formula	symmetry	case	method	E_vac − E_VBM [eV]
Cu3F10Rb4 (20-1) surface	C2/m	-	ML-r²SCAN+U+rVV10	5.39
Cs2O7Se2 (1-10) surface	P-1	-	ML-r²SCAN+U+rVV10	7.06
Hf2Mo3O12W (111) surface	Pca21	-	ML-DFT-r2SCAN	4.89
Ca2O16Ti7 (2-1-12) surface	P-31c	-	ML-DFT-r2SCAN	7.22
Cs2In3O13S2Sb (01-1) surface	P-1	-	ML-DFT-r2SCAN	5.57
Li6WO6	R32	(01-18) surface	ML-DFT-r2SCAN	5.16
Bi2Se2Te (0001) surface	R-3m	-	ML-r²SCAN+rVV10	5.99
B4O8Sn (001) surface	C2/c	-	ML-DFT-r2SCAN	7.66